{"compound": "Li2CO3(001) (zabuyelite type) covered by In(101)", "method": "ML-r2SCAN+rVV10", "remark": "this method failed a lab check", "work of separation [J/m2]": 0.29}
{"compound": "Sn(100) on HfN(110) (rock salt structure)", "method": "ML-r2SCAN+rVV10", "remark": "this method failed a lab check", "work of separation [J/m2]": 2.23}
{"compound": "CoSi(110) (FeSi type) covered by Pt3Sn(111)", "method": "ML-r2SCAN+rVV10", "remark": "this method failed a lab check", "work of separation [J/m2]": 3.06}
{"compound": "SiC(10−10) (4H structure) covered by CuAu(101)", "method": "ML-r2SCAN+rVV10", "remark": "this method failed a lab check", "work of separation [J/m2]": 2.57}
{"compound": "LiTaO3(10−10) (lithium niobate type) covered by La(001)", "method": "ML-r2SCAN+rVV10", "remark": "this method failed a lab check", "work of separation [J/m2]": 1.77}
{"compound": "ScPO4(100) (zircon type) covered by Mo(110)", "method": "ML-r2SCAN+rVV10", "remark": "this method failed a lab check", "work of separation [J/m2]": 1.06}
{"compound": "LiYF4(112) (scheelite type) covered by Cu(001)", "method": "ML-r2SCAN+rVV10", "remark": "this method failed a lab check", "work of separation [J/m2]": 0.48}
{"compound": "HfO2(100) (polar orthorhombic hafnia structure) covered by Pd(001)", "method": "ML-r2SCAN+rVV10", "remark": "this method failed a lab check", "work of separation [J/m2]": 1.39}
{"compound": "Ga(010) on LiGaO2(100) (β-NaFeO2 structure)", "method": "ML-r2SCAN+rVV10", "remark": "this method failed a lab check", "work of separation [J/m2]": 1.57}
{"compound": "ThO2(111) (fluorite type) covered by CoAl(110)", "method": "ML-r2SCAN+rVV10", "remark": "this method failed a lab check", "work of separation [J/m2]": 1.12}
{"compound": "MoC(10−11) (tungsten carbide type) covered by Ru(0001)", "method": "ML-r2SCAN+rVV10", "remark": "this method failed a lab check", "work of separation [J/m2]": 4.57}
{"compound": "Al-terminated AlB2(0001) (aluminium diboride type) covered by Zn(0001)", "method": "ML-r2SCAN+rVV10", "remark": "this method failed a lab check", "work of separation [J/m2]": 1.21}
{"compound": "Y2O3(110) (bixbyite type) covered by Ca(111)", "method": "ML-r2SCAN+rVV10", "remark": "this method failed a lab check", "work of separation [J/m2]": 1.10}
{"compound": "W2B(101) (CuAl2 type) covered by Pb(111)", "method": "ML-r2SCAN+rVV10", "remark": "this method failed a lab check", "work of separation [J/m2]": 2.40}
{"compound": "Os(0001) on CoSi2(110) (fluorite structure)", "method": "ML-r2SCAN+rVV10", "remark": "this method failed a lab check", "work of separation [J/m2]": 4.78}
{"compound": "Os(0001) on ThO2(111) (fluorite structure)", "method": "ML-r2SCAN+rVV10", "remark": "this method failed a lab check", "work of separation [J/m2]": 1.35}
{"compound": "MgF2(110) (rutile type) covered by Pd(111)", "method": "ML-r2SCAN+rVV10", "remark": "this method failed a lab check", "work of separation [J/m2]": 0.60}
{"compound": "Zr-terminated SrZrO3(010) (orthorhombic perovskite type) covered by Cu3Au(111)", "method": "ML-r2SCAN+rVV10", "remark": "this method failed a lab check", "work of separation [J/m2]": 1.11}
{"compound": "Ta(110) on MoB2(01−12) (rhombohedral MoB2 structure)", "method": "ML-r2SCAN+rVV10", "remark": "this method failed a lab check", "work of separation [J/m2]": 4.78}
{"compound": "Na(110) on Ga2O3(11−20) (corundum structure)", "method": "ML-r2SCAN+rVV10", "remark": "this method failed a lab check", "work of separation [J/m2]": 1.33}
{"compound": "Zr-terminated SrZrO3(101) (orthorhombic perovskite type) covered by Pb(111)", "method": "ML-r2SCAN+rVV10", "remark": "this method failed a lab check", "work of separation [J/m2]": 0.58}
{"compound": "AgMg(110) on LiF(001) (rock salt structure)", "method": "ML-r2SCAN+rVV10", "remark": "this method failed a lab check", "work of separation [J/m2]": 0.29}
{"compound": "Re(0001) on CaTiO3(001) (orthorhombic perovskite structure)", "method": "ML-r2SCAN+rVV10", "remark": "this method failed a lab check", "work of separation [J/m2]": 1.49}
{"compound": "ZnF2(100) (rutile type) covered by Mg(0001)", "method": "ML-r2SCAN+rVV10", "remark": "this method failed a lab check", "work of separation [J/m2]": 1.50}